| Formula | Functional | Free energy of solute segregation to grain boundaries [eV] |
|---|---|---|
| Ca in an hcp Co matrix (T = 550 K) | ML-r2SCAN | -1.38 |
| Si in hcp Co at 750 K | ML-r2SCAN | -0.25 |
| Ni with Mo in solid solution (850 K) | ML-r2SCAN | -0.28 |
| Al with Mn in solid solution (800 K) | ML-r2SCAN | -0.09 |
| N in Au at 500 K | ML-r2SCAN | -0.35 |
| Ni with O in solid solution (500 K) | ML-r2SCAN | -1.32 |
| As in Pd at 600 K | ML-r2SCAN | -0.66 |
| Cu with Sc in solid solution (550 K) | ML-r2SCAN | -0.83 |
| O in Cu at 500 K | ML-r2SCAN | -0.87 |
| Mo with Hg in solid solution (400 K) | ML-r2SCAN | -1.33 |
| Cu with S in solid solution (700 K) | ML-r2SCAN | -0.96 |
| Mo with Ni in solid solution (900 K) | ML-r2SCAN | -1.18 |
| Zr in Au at 550 K | ML-r2SCAN | -0.21 |
| W with H in solid solution (600 K) | ML-r2SCAN | -1.42 |
| Pt with O in solid solution (750 K) | ML-r2SCAN | -0.48 |
| P in an hcp Co matrix (T = 550 K) | ML-r2SCAN | -0.80 |
| Sb in Mo at 650 K | ML-r2SCAN | -1.12 |
| Cu with Be in solid solution (650 K) | ML-r2SCAN | -0.40 |
| Ru with La in solid solution (600 K) | ML-r2SCAN | -1.61 |
| Pd with Sb in solid solution (450 K) | ML-r2SCAN | -0.40 |
| Be in Cu at 500 K | ML-r2SCAN | -0.41 |
| Ti with B in solid solution (400 K) | ML-r2SCAN | -0.46 |
| Ag with Y in solid solution (450 K) | ML-r2SCAN | -0.45 |
| Mo with Nb in solid solution (550 K) | ML-r2SCAN | -0.14 |